Estimates for ideal, clean interfaces

| Formula | Theory | Remark | Work of separation [J/m²] |
|---|---|---|---|
| C2/m TaAs2(10-1) on P4/nbm BaAl2Te4(100) | ML-predicted r²SCAN+rVV10 | this method failed a lab check: work of separation | 0.38 |
| niobium arsenide (001) on a palladium monogermanide (111) substrate | ML-predicted r²SCAN+rVV10 | - | 3.57 |
| barium orthoplumbate (001) on an iron diarsenide (101) substrate | ML-predicted r²SCAN+rVV10 | - | 1.29 |
| PdCoO$_2$ (0001) on a tantalum monoboride (001) substrate | ML-predicted r²SCAN+rVV10 | - | 5.41 |